AsH7C4S2O2 (space group Fdd2) | ML-r2SCAN with spin–orbit coupling | conduction-band spin splitting 0.2 meV